formula	space group	system	method	remark	result
Ba₂Hf₂Mg₁₁SiSn	P4/nmm	-	ML-r2SCAN	-	formation enthalpy -0.15 eV atom⁻¹
Ta₂In₃Cu₃S₈	C2	copper on the sulfur site	ML-r²SCAN with HSE06 band edges	further charges may be stable	(+/0) donor level above the valence band 1.30 eV